{"compound": "AlCrS3", "space_group": "P3m1", "method": "ML-r2SCAN+rVV10 shifted to the HSE06 gap", "optical birefringence at 589 nm": 0.19}
{"compound": "GdLi3O8P2", "space_group": "C2/c", "method": "ML-r2SCAN+U shifted to the HSE06 gap", "optical birefringence at 589 nm": 0.020}
{"compound": "AsCs2HZn", "space_group": "P2_1/m", "method": "ML-r2SCAN+rVV10 shifted to the HSE06 gap", "optical birefringence at 589 nm": 0.8}
{"compound": "Bi2CaS6Sn", "space_group": "R3", "method": "ML-r2SCAN+rVV10 shifted to the HSE06 gap", "optical birefringence at 589 nm": 0.09}
{"compound": "Ag2Ca2O6Te", "space_group": "C2/m", "method": "ML-r2SCAN shifted to the HSE06 gap", "optical birefringence at 589 nm": 0.06}
{"compound": "C6H18Cl2N18O4Zn", "space_group": "P3", "method": "ML-r2SCAN+rVV10 shifted to the HSE06 gap", "optical birefringence at 589 nm": 0.09}
{"compound": "F5H8Sb2Ti", "space_group": "Pnma", "method": "ML-r2SCAN+U+rVV10 shifted to the HSE06 gap", "optical birefringence at 589 nm": 0.06}
{"compound": "Au2B3NdO16V3", "space_group": "C2/c", "method": "ML-r2SCAN shifted to the HSE06 gap", "optical birefringence at 589 nm": 0.4}